Predictions of a model fitted to DFT for known or invented materials.

ML-DFT (r2SCAN) gives Sr$_{3}$Ti$_{2}$O$_{7}$ (Fmm2) a maximum energy harvesting figure of merit of 24.81 GPa. ML-r²SCAN+rVV10 and r²SCAN predicts that HgInAlTeSe3 (P1) has a maximum energy harvesting figure of merit of 1.08 GPa. ML-r²SCAN+rVV10 and r²SCAN gives SnOS (P3m1) a maximum energy harvesting figure of merit of 1.21 GPa. ML-DFT (r2SCAN) gives GaAl$_{3}$P$_{4}$ (Cm) a maximum energy harvesting figure of merit of 0.06 GPa.